A fitted model's guesses for known or invented materials:

crystal  functional  remark  energy of formation per atom [eV/atom]
amorphous La72Sc20Sb8 oxide  ML-DFT (r2SCAN)  a learned potential made the glass  -3.29
amorphous S9Si8Te83  ML-r²SCAN+D3  a learned potential made the glass  0.05
amorphous Se46Al27Sc14Y13 oxide  ML-DFT (r2SCAN)  a learned potential made the glass  -2.47
amorphous S0.71As0.19Sb0.1  ML-r²SCAN+D3  a learned potential made the glass  -0.04
amorphous Ge0.4Se0.38Te0.16Si0.06  ML-r²SCAN+D3  a learned potential made the glass  -0.10
amorphous Te0.61S0.26Sb0.09Si0.04  ML-r²SCAN+D3  a learned potential made the glass  -0.03
amorphous Se0.43Ge0.23Sb0.19As0.15  ML-r²SCAN+D3  a learned potential made the glass  -0.07
amorphous Si0.81Al0.1Mg0.09O1.86  ML-DFT (r2SCAN)  a learned potential made the glass  -2.92
amorphous Te0.81As0.14Sb0.05  ML-r²SCAN+D3  a learned potential made the glass  0.11
amorphous Se0.39S0.33Ge0.19Sb0.09  ML-r²SCAN+D3  a learned potential made the glass  -0.16
amorphous S0.61As0.17Si0.14Ge0.08  ML-r²SCAN+D3  a learned potential made the glass  -0.35
amorphous magnesium silicon yttrium strontium oxynitride (Mg0.44Si0.39Y0.11Sr0.06O1.143N0.202)  ML-DFT (r2SCAN)  a learned potential made the glass  -2.76
amorphous S0.4Se0.36Ge0.15Si0.09  ML-r²SCAN+D3  a learned potential made the glass  -0.24
amorphous titanium silicon oxynitride (Ti0.61Si0.39O1.217N0.522)  ML-DFT (r2SCAN)  a learned potential made the glass  -2.31
amorphous As35Ga4S54Se7  ML-r²SCAN+D3  a learned potential made the glass  -0.10
amorphous Se0.55Ge0.18Ga0.1As0.09S0.08  ML-r²SCAN+D3  a learned potential made the glass  -0.25
amorphous Al44Ta33Y23 oxide  ML-DFT (r2SCAN)  a learned potential made the glass  -3.22
amorphous S0.89Ge0.11  ML-r²SCAN+D3  a learned potential made the glass  -0.05
amorphous silicon aluminum titanium oxynitride (Si0.93Al0.05Ti0.02O1.202N0.515)  ML-DFT (r2SCAN)  a learned potential made the glass  -2.27
amorphous Ga0.71Al0.24Ti0.05O1.53  ML-DFT (r2SCAN)  a learned potential made the glass  -2.51
amorphous silicon aluminum oxynitride (Si0.97Al0.03O1.57N0.277)  ML-DFT (r2SCAN)  a learned potential made the glass  -2.57
amorphous silicon yttrium strontium oxynitride (Si0.52Y0.25Sr0.23O1.388N0.172)  ML-DFT (r2SCAN)  a learned potential made the glass  -3.05
amorphous Ge0.49Te0.34As0.17  ML-r²SCAN+D3  a learned potential made the glass  0.07
amorphous Ga17Si3Te54S26  ML-r²SCAN+D3  a learned potential made the glass  -0.24
amorphous Te0.85Si0.15  ML-r²SCAN+D3  a learned potential made the glass  0.08
amorphous As56Mg44 oxide  ML-DFT (r2SCAN)  a learned potential made the glass  -2.34
amorphous silicon scandium oxynitride (Si0.57Sc0.43O1.254N0.354)  ML-DFT (r2SCAN)  a learned potential made the glass  -2.78
amorphous 54.4Al$_{2}$O$_{3}$-21.1Sc$_{2}$O$_{3}$-24.6SiO$_{2}$ (mol%)  ML-DFT (r2SCAN)  a learned potential made the glass  -3.23
amorphous Se0.62Ta0.16S0.14Ge0.08  ML-r²SCAN+D3  a learned potential made the glass  -0.42
amorphous Sr61Sb32Al7 oxynitride with 17% N  ML-DFT (r2SCAN)  a learned potential made the glass  -2.35
amorphous La0.4Al0.34Si0.26O1.63  ML-DFT (r2SCAN)  a learned potential made the glass  -3.36
amorphous Si65La19Sc12Ti4 oxide  ML-DFT (r2SCAN)  a learned potential made the glass  -3.18